Calculated results with some random noise added

* bixbyite In2O3, Ge substituting for In beside a Ge atom occupying an In site: approximate HSE06 E_B (neutral) -0.27 eV
* monoclinic Ga2O3, interstitial Ga atom directly beside the Ca-on-Ga substitution: approximate HSE06 binding energy (attraction positive) for Ca_Ga(-1) + Ga_i(+3) → Ca_Ga–Ga_i(+2) 1.15 eV